Estimated by a model fitted to DFT

ML-predicted DFT-HSE06 predicts that a pair made of a silver dopant on a hafnium site and a titanium dopant on a hafnium site in monoclinic HfO₂ in No. 14 (remark: shallow levels aren't counted) has a (3-/4-) CTL above the VBM of 4.57 eV.
ML-predicted DFT-HSE06 gives Mg on C's site next to interstitial O in C in Fd-3m a pairing energy (> 0 is attractive) for EF at the CBM of -0.49 eV.
ML-estimated DFT-HSE06 gives Sb on Al's site next to Si on O's site in alpha-Al2O3 in R-3c a pairing energy (> 0 is attractive) for (Sb_Al-Si_O)⁰ from Sb_Al⁺ + Si_O⁻ of 3.67 eV.
ML-predicted DFT-HSE06 predicts that a pair made of a carbon antisite on the silicon site and a gallium dopant on a carbon site in 4H-SiC in No. 186 (remark: shallow levels aren't counted) has a (+/0) CTL above the VBM of 0.7 eV.
ML-predicted DFT-HSE06 gives a pair made of hydrogen at an interstitial site and a nitrogen self-interstitial in AlN a pairing energy (> 0 is attractive) for EF at midgap of 2.5 eV.
ML-predicted DFT-HSE06 predicts that a pair made of an indium dopant on a zinc site and chromium at an interstitial site in ZnSe has a pairing energy (> 0 is attractive) for (In_Zn-Crᵢ)²⁺ from In_Zn⁺ + Crᵢ⁺ of -0.31 eV.
ML-DFT-HSE06 predicts that O on N's site next to Zn on Si's site in Si2N2O in Cmc21 (remark: shallow levels aren't counted) has a (+/0) CTL above the VBM of 0.2 eV.
ML-estimated DFT-HSE06 predicts that a pair made of an arsenic dopant on a zinc site and a hafnium dopant on an indium site in InGaZnO₄ in No. 10 (ordered alloy) (remark: shallow levels aren't counted) has a (3+/2+) CTL above the VBM of 1.49 eV.
ML-estimated DFT-HSE06 predicts that Mg on Si's site next to Te on O's site in alpha-quartz SiO2 in P3221 (remark: shallow levels aren't counted) has a (-/2-) CTL above the VBM of 5.05 eV.
ML-estimated DFT-r2SCAN gives diffusion of interstitial oxygen in GaN (2+ charge state) a migration barrier of 1.94 eV.
estimated DFT-HSE06 gives a pair made of a zinc dopant on an yttrium site and lithium at an interstitial site in cubic Y₂O₃ a pairing energy (> 0 is attractive) for (Zn_Y-Liᵢ)²⁻ from Zn_Y³⁻ + Liᵢ⁺ of 1.79 eV.
ML-estimated DFT-HSE06 gives diffusion of interstitial arsenic in rutile GeO₂ in No. 136 (3+ charge state) a migration barrier of 2.08 eV.
ML-DFT-HSE06 predicts that a pair made of a chlorine dopant on a sulfur site and an iodine dopant on a sulfur site in 2H-MoS₂ (remark: shallow levels aren't counted) has a (+/0) CTL below the CBM of 0.09 eV.
surrogate DFT-r2SCAN predicts that diffusion of interstitial tin in ZnTe (2+ charge state) has a migration barrier of 1.05 eV.
ML-estimated DFT-HSE06 gives a pair made of a titanium dopant on a gallium site and nitrogen at an interstitial site in monoclinic Ga₂O₃ (remark: shallow levels aren't counted) a (2+/+) CTL above the VBM of 1.86 eV.
surrogate DFT-HSE06 gives a pair made of a lithium dopant on a zirconium site and beryllium at an interstitial site in monoclinic ZrO₂ in No. 14 (remark: shallow levels aren't counted) a (+/-) CTL above the VBM of 1.17 eV.
surrogate DFT-HSE06 gives a pair made of a substitutional gold impurity and a substitutional gold impurity in Si (remark: shallow levels aren't counted) a (0/-) CTL above the VBM of 0.67 eV.
ML-predicted DFT-HSE06 predicts that a pair made of a silicon dopant on an oxygen site and a zirconium dopant on an indium site in bixbyite In₂O₃ has a pairing energy (> 0 is attractive) for (Si_O-Zr_In)⁰ from Si_O⁻ + Zr_In⁺ of 0.36 eV.
surrogate DFT-r2SCAN predicts that diffusion of interstitial manganese in zircon-type HfSiO₄ in No. 141 (1+ charge state) has a migration barrier of 0.67 eV.
estimated DFT-r2SCAN gives diffusion of interstitial gallium in fluorite-type CaF₂ in No. 225 (3+ charge state) a migration barrier of 1.96 eV.